Crystal & Symmetry & System & Functional & Result \\
\hline
GaCu4Se4(301) surface & I4/mmm, no. 139 & - & ML-RPBE & RPBE ΔE_ads(*S) 0.5 eV \\
SbMoN(001) surface & P4/nmm, no. 129 & - & an ML model of the study of adsorption in HSE06 (starting from r²SCAN's structures) & adsorption energy E_ads of CO calculated with the HSE06 hybrid functional 0.0 eV \\
V12PdGe3(001) surface & Pmmm, no. 47 & - & ML-DFT (r2SCAN) & E_ads(F) from r2SCAN -2.4 eV \\
Mg4Rh3Sb(112) surface & Ima2, no. 46 & - & ML-RPBE & RPBE ΔE_ads(*H) -0.6 eV \\
BaAgAuZn2(100) surface & Imm2, no. 44 & - & ML-RPBE & adsorption energy of CO calculated with the RPBE functional -0.3 eV \\
Ag2Ga8As7Te3(100) surface & Cm, no. 8 & - & ML-RPBE & RPBE ΔE_ads(*Cl) -0.5 eV \\
As7Cu8GeS16(001) surface & Pm, no. 6 & - & an ML model of the study of adsorption in HSE06 (starting from r²SCAN's structures) & adsorption energy E_ads of H at the HSE06 level -0.4 eV \\
WRh3In2(010) surface & Cmmm, no. 65 & - & ML-RPBE & adsorption energy of CO calculated with the RPBE functional -1.0 eV \\
La5Nd2Zn17Ga5Si(221) surface & Cmmm, no. 65 & - & an ML model of the study of adsorption in HSE06 (starting from r²SCAN's structures) & adsorption energy E_ads of F at the HSE06 level -2.1 eV \\
Zr11NbO24 & P1 & (10-1) surface & an ML model of the study of adsorption in HSE06 (starting from r²SCAN's structures) & adsorption energy E_ads of OH calculated with the HSE06 hybrid functional -1.2 eV \\
MnBeB2 & P-6m2 & (0001) surface & ML-RPBE & RPBE ΔE_ads(*Cl) -1.4 eV \\
hafnium disilicide(116) surface & I41/amd, no. 141 & - & ML-RPBE & RPBE ΔE_ads(*O) -1.5 eV \\
SmNbB4(101) surface & Cmmm, no. 65 & - & an ML model of the study of adsorption in HSE06 (starting from r²SCAN's structures) & adsorption energy E_ads of H at the HSE06 level -1.3 eV \\
NbCu4(112) surface & I-4, no. 82 & - & an ML model of the study of adsorption in HSE06 (starting from r²SCAN+rVV10's structures) & adsorption energy E_ads of CO calculated with the HSE06 hybrid functional -2.0 eV \\
HfMoNi6 & Cm & (010) surface & ML-RPBE & adsorption energy of OH calculated with the RPBE functional -1.2 eV \\
MgNiAl(121) surface & Imma, no. 74 & - & ML-RPBE & RPBE ΔE_ads(*S) -2.0 eV \\
Cs4NiPtSe4(100) surface & Pnnm, no. 58 & - & ML-BEEF-vdW, on RPBE's structures & adsorption energy ΔE_O calculated with the BEEF-vdW functional 1.2 eV \\
Gd3Co7Ge4B4(01-15) surface & R-3m, no. 166 & - & ML-RPBE & adsorption energy of CO calculated with the RPBE functional -1.9 eV \\
La12Nb2In2Si3Sn5 & P-6m2 & (20-21) surface & ML-RPBE & RPBE ΔE_ads(*O) -2.8 eV \\
Pd2ZnS(001) surface & P4/nmm, no. 129 & - & ML-RPBE & RPBE ΔE_ads(*H) 0.4 eV \\
TiGe5Pt4Rh(001) surface & C2/m, no. 12 & - & ML-RPBE & RPBE ΔE_ads(*H) -0.1 eV \\
Ta2Be3Al(0001) surface & P63/mmc, no. 194 & - & an ML model of the study of adsorption in HSE06+D4 (starting from r²SCAN's structures) & hydrogen adsorption energy E_ads at the HSE06-D4 level -1.1 eV \\
Hf4MnCuP2(001) surface & Pm, no. 6 & - & ML-RPBE & RPBE ΔE_ads(*N) -2.1 eV \\
ZrCu4Hf(111) surface & F-43m, no. 216 & - & ML-BEEF-vdW, on RPBE's structures & adsorption energy ΔE_O calculated with the BEEF-vdW functional -2.3 eV \\
HfSn2O6(110) surface & P42/mnm, no. 136 & - & ML-RPBE & RPBE ΔE_ads(*H) -1.0 eV \\
Ga4TeSe3(0001) surface & P3m1, no. 156 & - & an ML model of the study of adsorption in HSE06 (starting from r²SCAN's structures) & adsorption energy E_ads of S at the HSE06 level 1.6 eV \\
Rh4Be3Al(010) surface & Imm2, no. 44 & - & ML-RPBE & RPBE ΔE_ads(*H) -0.5 eV \\
scandium aluminate(100) surface & C2/m, no. 12 & - & an ML model of the study of adsorption in HSE06+D4 (starting from r²SCAN's structures) & hydrogen adsorption energy E_ads at the HSE06-D4 level 2.3 eV \\
Pb6O7(101) surface & P-1, no. 2 & - & ML-DFT (r2SCAN) & E_ads(S) from r2SCAN 0.5 eV \\
TiP & I4mm & (110) surface & ML-RPBE & RPBE ΔE_ads(*O) -0.8 eV \\
Y2NiSb7(130) surface & Cmmm, no. 65 & - & ML-RPBE & adsorption energy of OH calculated with the RPBE functional -0.8 eV \\
Mg6ZnSn(0001) surface & P-6m2, no. 187 & - & ML-DFT (r2SCAN) & E_ads(H) from r2SCAN -0.2 eV \\